Estimated by a model fitted to DFT

Task: estimate the ML-r²SCAN+rVV10 result for FeCo(110) [Pm3̄m] grown on NaHoS₂(0001) [R3̄m] (remark: this method failed a lab check: work of separation).
Answer: work of separation 0.51 J/m²

Task: estimate the ML-r²SCAN+rVV10 result for PbZrO₃(001) [Pbam] grown on ZnFe₂O₄(100) [Fd3̄m].
Answer: work of separation 2.02 J/m²

Q: What does ML-r²SCAN+rVV10 give for Co₂FeAl(100) [Fm3̄m] grown on Bi₂O₂Se(112) [I4/mmm] (remark: this method failed a lab check: work of separation)?
A: The work of separation is 1.85 J/m².

Task: estimate the ML-r²SCAN+rVV10 result for Nb₂AlC(0001) [P6₃/mmc] grown on VIr₃(110) [Pm3̄m].
Answer: work of separation 6.34 J/m²

Q: What does ML-r²SCAN+rVV10 give for Im-3m Li(100) on P63/mmc Re(10-11)?
A: The work of separation is 2.61 J/m².

Q: What does ML-r²SCAN+rVV10 give for SrTl(110) [Pm3̄m] grown on Mg₃BN₃(101̄0) [P6₃/mmc] (remark: this method failed a lab check: work of separation)?
A: The work of separation is 1.14 J/m².

Task: estimate the ML-r²SCAN+rVV10 result for LaAlO₃(100) [Pm3̄m] grown on Ag₂ZnSnS₄(001) [I4̄2m].
Answer: work of separation 0.94 J/m²

Q: What does ML-r²SCAN+rVV10 give for andalusite-structured Al₂SiO₅(001) with an Al(001) overlayer (remark: this method failed a lab check: a work of adhesion's change between two substrates)?
A: The work of separation is 0.84 J/m².

Task: estimate the ML-r²SCAN+rVV10 result for P6222 NbGe2(10-10) on P4/mmm FeNi(101).
Answer: work of separation 3.16 J/m²

Q: What does ML-r²SCAN+rVV10 give for Ta₂Ni(110) [I4/mcm] grown on Y₅Ge₃(0001) [P6₃/mcm]?
A: The work of separation is 3.62 J/m².

Q: What does ML-r²SCAN+rVV10 give for LaCrO₃(110) [Pnma] grown on Sr₃P₂O₈(0001) [R3̄m]?
A: The work of separation is 1.22 J/m².

Task: estimate the ML-r²SCAN+rVV10 result for Sr(101̄1) [P6₃/mmc] grown on Mo₅Si₃(110) [I4/mcm].
Answer: work of separation 2.15 J/m²

Q: What does ML-r²SCAN+rVV10 give for LaZn₅(0001) [P6/mmm] grown on Ag(111) [Fm3̄m]?
A: The work of separation is 2.25 J/m².

Q: What does ML-r²SCAN+rVV10 give for P63/mmc Zn(0001) on P63/mmc AuSn(0001)?
A: The work of separation is 1.91 J/m².

Task: estimate the ML-r²SCAN+rVV10 result for LaMg₃(100) [Fm3̄m] grown on SnSb₂Te₄(0001) [R3̄m] (remark: this method failed a lab check: work of separation).
Answer: work of separation 1.92 J/m²

Task: estimate the ML-r²SCAN+rVV10 result for ScTaO₄(111̄) [P2/c] grown on BaTe₂(112) [I4/mcm].
Answer: work of separation 0.96 J/m²